We used a machine-learned model to estimate what the named method would give for every value below; these are not calculations or measurements. Some random noise has been added.

Going by ML-estimated HSE, the binding energy for neutral pair from neutral constituents (energy released on pairing) for the Se–Na complex (SeO–NaAl) in alpha-Al2O3 (R-3c) should be 1.14 eV.
When a complex of Sb substituting for B and C substituting for As in cubic boron monoarsenide is treated with ML-estimated HSE, the association energy for neutral pair from neutral constituents (positive means attraction) is 3.3 eV.
The ML-estimated HSE functional places the binding energy (positive if they attract) (between neutral defects) for an interstitial B atom neighboring Cd on the Ga site in GaSb-I at 1.5 eV.
Within the ML-estimated HSE approximation, the binding energy of the complex (positive means attraction) for neutral defects for the complex formed by C substituting for O and an interstitial Mn atom in hexagonal La2O3 takes the value about 5.4 eV.
The ML-estimated HSE functional places the binding energy (positive if they attract) (between neutral defects) for Sc<sub>Ga</sub>–F<sub>i</sub> in beta-Ga<sub>2</sub>O<sub>3</sub> at 1.4 eV.
The ML-estimated HSE number for the pairing energy for neutral defects (> 0 is attractive) of the (Se_O–Se_O) defect complex in o-hafnium oxide (Pca2_1, #29) is 0.1 eV.
Property: E_bind (neutral pair from neutral constituents, positive if bound); system: a Se–Zr defect pair (SeP–ZrIn) in ZB InP; ML-estimated HSE value: about 0.46 eV.
If ML-estimated HSE is used for the Si_S-Cu_i complex in zinc-blende ZnS (F-43m), the resulting pairing energy (neutral pair from neutral constituents, energy released on pairing) is 3.1 eV.
For interstitial Zn next to interstitial Zr in rhombohedral LaAlO3 (R-3c), we find the ML-estimated HSE binding energy of the complex for neutral defects (energy cost of separating the pair) to be 0.8 eV.
Here the association energy (neutral defects, energy released on pairing) for S on O's site next to interstitial H in cubic Y2O3 (Ia-3) is given by ML-estimated HSE as 0.4 eV.
ML-estimated HSE pairing energy (neutral pair from neutral constituents, isolated defects minus complex) for Mn_Si-Pd_i in zircon-type hafnium silicate: 5.3 eV.
For As on O's site next to S on O's site in rhombohedral LaAlO3 (R-3c), we find the ML-estimated HSE pairing energy (energy released on pairing) for neutral defects to be about 0.6 eV.
